Approximate values from a learned model for possibly hypothetical materials (not calculations).

When Mn4Tl4Sb4Pb4O21 [Pnn2] is calculated with ML-HSE06, the high-frequency dielectric constant ε∞ is 4.92.

When monoclinic rubidium ruthenium hydride (Rb3RuH7) [C2] is calculated with ML-r2SCAN, the high-frequency dielectric constant ε∞ is 3.01.

We ran ML-HSE06 on tetragonal yttrium bismuth oxide (YBiO3) [P4/nmm] and found that its high-frequency dielectric constant ε∞ is 5.07.

When orthorhombic gallium yttrium titanium oxide (GaYTi2O6) [Pmc2_1] is calculated with ML-r²SCAN+U and HSE06, the high-frequency dielectric constant ε∞ is 5.24.

We ran ML-r2SCAN on monoclinic SrAlSiN3 [P2_1] and found that its high-frequency dielectric constant ε∞ is 4.52.

When cubic Ba3Sc2Ge3O12 [Ia-3d] is calculated with ML-r2SCAN, the high-frequency dielectric constant ε∞ is 3.69.

We ran ML-HSE06 on monoclinic calcium magnesium niobium oxide (Ca3Mg3Nb4O16) [C2/m] and found that its high-frequency dielectric constant ε∞ is 3.54.

We ran ML-HSE06 on orthorhombic calcium copper oxide (CaCuO2) [Cmcm] and found that its high-frequency dielectric constant ε∞ is 4.27.

We ran ML-HSE06, on the structure from r²SCAN+U on trigonal TbCrTeO6 [P-31c] and found that its high-frequency dielectric constant (HSE06) is 3.83.

When CsRbCa9Bi2P6 [Cmme] is calculated with ML-r2SCAN, the high-frequency dielectric constant ε∞ is 6.93.

When Ba2Ra4Sc3Ta3O18 [C2/m] is calculated with ML-HSE06, the high-frequency dielectric constant ε∞ is 4.36.

We ran ML-r²SCANh on tetragonal HgCa5Si6As12 [I-4] and found that its high-frequency dielectric constant ε∞ is 9.7.

We ran ML-HSE06, on the structure from r²SCAN+U on orthorhombic Al2PO5 [Cmcm] and found that its high-frequency dielectric constant ε∞ is 2.97.

We ran ML-HSE06, on the structure from r²SCAN+rVV10 on Li2AgP4O12 [P-1] and found that its high-frequency dielectric constant (HSE06) is 2.68.

When rhombohedral CaGe3Se6 [R3] is calculated with ML-HSE06, the high-frequency dielectric constant ε∞ is 9.0.

When orthorhombic strontium gadolinium gold oxide (SrGdAuO3) [Cmcm] is calculated with ML-HSE06, the high-frequency dielectric constant ε∞ is 4.25.

We ran ML-HSE06 on monoclinic lutetium yttrium telluride (Lu6Y4Te15) [C2/m] and found that its high-frequency dielectric constant ε∞ is 7.60.

When Ba8InCr7F40 [Pc] is calculated with ML-HSE06, the high-frequency dielectric constant ε∞ is 2.40.

When tetragonal radium gadolinium platinum oxide (RaGd2PtO5) [P4/mbm] is calculated with ML-HSE06, the high-frequency dielectric constant ε∞ is 4.87.

We ran ML-r2SCAN on Na2Ca2(CO3)3 [Amm2] and found that its optical dielectric constant calculated with r2SCAN is 2.51.

When triclinic CuAgHgAuO4 [P1] is calculated with ML-r2SCAN, the high-frequency dielectric constant ε∞ is 7.30.

We ran ML-r2SCAN on orthorhombic SiBrCl [Pnma] and found that its optical dielectric constant calculated with r2SCAN is 3.53.

We ran ML-r2SCAN on monoclinic ruthenium arsenide (RuAs4) [C2/m] and found that its high-frequency dielectric constant ε∞ is 19.7.

When Rb2Ba2SbAsS8 [C2/m] is calculated with ML-r²SCAN and r²SCAN+rVV10, the high-frequency dielectric constant ε∞ is 4.45.